Crystal	Space group	System	Functional	Em [eV]
C8H5BrO4	P-1	H migration by the interstitial mechanism, charge: 2, path: the easiest	ML-r²SCAN on a learned potential's paths	0.53